{"compound": "Ga2Sb8Te7S7", "space_group": "P-3m1, trigonal", "method": "ML-r2SCAN+rVV10", "lowest Drude plasma frequency [eV]": 0.22}
{"compound": "lanthanum copper germanide (La8CuGe5)", "space_group": "I-4, tetragonal", "method": "ML-r2SCAN+rVV10", "current spin polarization [%]": 20}
{"compound": "CoGa(110) covered by ScSe(100)", "method": "ML-r2SCAN+rVV10", "contact potential difference (CPD) [eV]": -1.93}
{"compound": "Cr3Sc3YbB4C6", "space_group": "I-4, tetragonal", "method": "ML-r2SCAN", "universal anisotropy index (5G_V/G_R + K_V/K_R − 6)": 0.57}
{"compound": "gallium aluminum antimonide (GaAl2Sb3)", "space_group": "Cc, monoclinic", "system": "Te replacing Sb (TeSb), defect formation energy minimized over growth conditions", "method": "ML-r2SCAN+rVV10 with HSE06 band edges", "remark": "further charges may be stable", "defect formation energy at the valence band maximum (q = -1) [eV]": 2.85}
{"compound": "ZnSe/SiSn (12.5% Sn), coherently strained to (001)-oriented GaAs", "method": "ML-HSE06 with spin–orbit coupling", "predicted band gap of the second layer [eV]": 0.82}
{"compound": "barium calcium mercury oxide (BaCaHg2O4)", "space_group": "Cmmm, orthorhombic", "method": "ML-r2SCAN", "splitting of the top two valence bands [eV]": 0.053}
{"compound": "titanium niobium nitride (Ti4NbN5)", "space_group": "I4/m, tetragonal", "method": "ML-r2SCAN", "N(E_F) [per eV per atom]": 0.401}
{"compound": "CsN3H8", "space_group": "C222_1, orthorhombic", "method": "ML-HSE06", "predicted minimum vertical band gap in the presence of SOC [eV]": 3.83}
{"compound": "cerium iron boride (CeFe3B2)", "space_group": "Cmmm, orthorhombic", "method": "ML-r2SCAN", "mean imaginary dielectric constant ε₂ due to interband transitions at wavelengths of 800 to 2500 nm": 41.9}
{"compound": "TaVO4", "space_group": "I41md", "method": "ML-r2SCAN+U", "c-axis electron effective mass [m₀]": 4.1}
{"compound": "Ho3SbGeS7", "space_group": "P63", "method": "ML-r2SCAN", "universal anisotropy index (5G_V/G_R + K_V/K_R − 6)": 0.39}
{"compound": "intermetallic Ta2NbTl", "space_group": "P4/mmm, tetragonal", "method": "ML-r2SCAN", "imaginary permittivity ε″ at 633 nm": 26.3}
{"compound": "monoclinic Ga2O3(100) covered by BaO2(110), fit 2", "method": "ML-r2SCAN+rVV10", "interface dipole potential [eV]": -1.78}
{"compound": "magnesium palladium oxide (Mg2PdO4)", "space_group": "C2/m, monoclinic", "system": "300 K", "method": "ML-r2SCAN", "volumetric specific heat at constant volume [MJ/(m³ K)]": 2.71}
{"compound": "titanium vanadium copper oxide (Ti3VCu4O11)", "space_group": "R-3c, rhombohedral", "system": "300 K", "method": "ML-r2SCAN", "κ_L at 100 nm grain size [W m-1 K-1]": 2.46}